Estimated by a model fitted to DFT

Calculations on La on Hf's site next to a vacancy of Hf in monoclinic HfO2 [P21/c] with ML-estimated HSE yield an E_bind (isolated defects minus complex) for La_Hf′ + V_Hf′′ ⇌ (La_Hf–V_Hf)′′′ of 0.77 eV.
Calculations on Be_i diffusion in garnet Y3Al5O12 (charge state +2) with ML-predicted r²SCAN yield a migration barrier of 0.9 eV.
With ML-predicted HSE, we obtain for barium replacing boron paired with sodium in an interstitial position in BN (boron nitride) [F-43m, cubic] (remark: shallow levels aren't counted) a (1+/0) thermodynamic transition level above the valence band edge of 1.53 eV.
Calculations on interstitial Be next to interstitial H in alpha-Al2O3 [R-3c] with estimated HSE (remark: shallow levels aren't counted) yield a (1+/1-) thermodynamic transition level below the conduction band edge of 1.12 eV.